1. InAs1−xPx (x = 0.3125)/Al0.4375Ga0.5625As0.3125Sb0.6875 grown on GaP0.5Sb0.5(001): ML-HSE06 + SOC (remark: this method failed a lab check) valence band lineup (first layer measured from the second layer) -0.46 eV
2. InxGa1−xSb (x = 0.125)/GaSb grown on InP(001): ML-HSE06 + SOC (remark: this method failed a lab check) valence band lineup (first layer measured from the second layer) 0.06 eV